Values estimated by a neural network for possibly hypothetical materials (not calculations).

[ML-HSE] Ca2MgZnO4 (space group P1): predicted electronic band gap = 4.14 eV
[ML-r2SCAN+rVV10] tetragonal TlCu₂GeTe₄ (space group I4̄2m): predicted electronic band gap = 0.00 eV
[ML-r2SCAN+rVV10] (100) monoclinic In₄Al₂S₉ surface (space group P2₁/c): VBM depth below vacuum = 6.60 eV
[ML-HSE06 + SOC] Ga₀.₁₂₅Al₀.₈₇₅Sb/AlSb, coherently strained to (001)-oriented In₀.₅₆₂₅Al₀.₄₃₇₅As (remark: this method failed a lab check): hole barrier from Al₀.₈₇₅Ga₀.₁₂₅Sb into AlSb = 0.07 eV
[ML-r2SCAN+rVV10] Zn4Cd8Te3Se6O3 (space group P1), temperature: 300: average lattice thermal conductivity κL at 300 K without isotope scattering (Boltzmann transport equation, r2SCAN) = 2.05 W/(m K)
[an ML model of a dielectric-dependent hybrid + SOC] KTa0.75Nb0.25O3/PbZrO3 on LaInO3(001) (remark: this method failed a lab check): hole barrier from KTa₀.₇₅Nb₀.₂₅O₃ into PbZrO₃ = -0.66 eV
[ML-r2SCAN+rVV10 with HSE06 band edges] 1L TiS₃ in contact with MoSi₂(110) (remark: this method failed a lab check): electron Schottky barrier = 0.16 eV
[ML-r2SCAN+rVV10] Na₃Sb(101̄0) [P6₃/mmc]/TiO₂(100) [P4₂/mnm] interface (remark: this method failed a lab check): interface separation energy = 0.69 J/m²
[ML-r2SCAN+rVV10] tetragonal GaAl₄As₅ (space group I4̄): average lattice thermal conductivity κL at 300 K without isotope scattering (Boltzmann transport equation, r2SCAN) = 47 W/(m K)
[ML-r2SCAN with HSE06 band edges] NbPt₂ deposited on CdS(0001̄) (remark: this method failed a lab check): electron Schottky barrier = 0.54 eV
[ML-r²SCAN] (101̄2) hexagonal Ag₂Ni₃Co surface (space group P6₃/mmc): workfunction = 4.38 eV
[ML-r2SCAN+rVV10] Dy4BeHgS8 (space group Cmm2), (110) surface, from the bulk band edges (remark: 4f levels left out): VBM depth below vacuum = 6.16 eV
[ML-r²SCAN] (100) monoclinic NaV₃O₈ surface (space group P2₁/m), from the bulk band edges: VBM depth below vacuum = 7.55 eV
[ML-r2SCAN+U+rVV10] monoclinic MnCr₃In₆O₁₆ (space group C2/m): shear modulus = 78 GPa
[ML-r²SCAN] monoclinic Ba₂PbBiO₆ (space group C2/m): shear modulus = 44.3 GPa
[ML-r²SCAN] (112) tetragonal LiSr₂Ga₇ surface (space group P4̄m2): surface energy = 0.78 J/m²
[ML-GGA-PBEsol] (001) orthorhombic ReFeAl surface (space group Cmcm): surface energy = 2.71 J/m²
[ML-r2SCAN+rVV10] 1L α-In₂Se₃ (tetrahedral In down) in contact with NiSi₂(111): unrelaxed W_sep = 0.29 J/m²
[ML-r2SCAN+rVV10] Gd4Bi2SbP (space group P2/m): E_form = -1.32 eV per atom
[ML-HSE] orthorhombic PrBi₂O₄Br (space group Cmc2₁): electronic contribution to the dielectric constant = 5.08
[ML-r2SCAN+rVV10] Pd₃Te₂(010) [Cmcm]/Sb₂TeSe₂(0001) [R3m] interface (remark: this method failed a lab check): interface separation energy = 0.69 J/m²
[ML-HSE] trigonal Cd₂TeS (space group P3m1): predicted electronic band gap = 0.86 eV
[ML-r2SCAN+rVV10] 1L ZrNCl in contact with ZrC(100): unrelaxed W_sep = 0.52 J/m²
[ML-HSE] monoclinic CaLa₄Mg₃Rh₄O₁₅ (space group P2₁/c): predicted electronic band gap = 0.83 eV